Cs2UF6 in #82 / ML-r2SCAN+U / phonon contribution to the Helmholtz free energy (T = 298 K) -24 meV atom⁻¹
CaSiO<sub>3</sub> (calcium metasilicate) in No. 14 / ML-r²SCAN / phonon contribution to the Helmholtz free energy (T = 298 K) 63 meV atom⁻¹
AlZn in No. 221 / ML-r²SCAN / phonon contribution to the Helmholtz free energy (T = 298 K) -23 meV atom⁻¹
Pd3Ir in P4/mmm / ML-r²SCAN / phonon contribution to the Helmholtz free energy (T = 298 K) -34 meV atom⁻¹